# Properties predicted by machine learning for real and hypothetical materials (not calculations)

formula, case, functional, adsorption energy of atomic nitrogen at the GGA-RPBE level [eV]
cubic magnesium nitride, (111) surface, ML-RPBE, 1.23